Rough figures, taken from calculations and perturbed at random.

The conduction offset (film less substrate) for P21/c Ca3WO6(010) on F-43m ZnSe(110), according to approximate r2SCAN+rVV10 with HSE06 band edges, is 0.4 eV.
For Al on Zn's site next to Sn on Ga's site in InGaZnO4 (P2/m, an ordered alloy), the binding energy (positive if they attract) (between neutral defects) expected from approximate DFT-HSE06 is -0.23 eV.
Question: For La on Hf's site next to P on Si's site in HfSiO4 (I41/amd) (remark: La_Hf–P_Si(-4) has rearranged away from the named sites; some electrons of La_Hf–P_Si(-4) may be the host's own; La_Hf–P_Si(-4) may not be converged), what is the transition level above valence band (-2/-4) in approximate DFT-r2SCAN? Answer: about 5.90 eV.
In the approximate DFT-r2SCAN description of Al solute in hcp Co at 800 K, the free energy of segregation to grain boundaries is about -0.22 eV.
